# A fitted model's guesses for materials that may not exist (not first-principles results)

With ML-r2SCAN+rVV10, we obtain for a-Si32C14N28H26 (at.%, 2.212 g/cm3) (remark: a learned potential made the glass; the potential biases the coordination) an average coordination number of 3.6.

Calculations on a-Co56B29C15 with ML-r²SCAN (remark: a learned potential made the glass) yield an average coordination number of 10.7.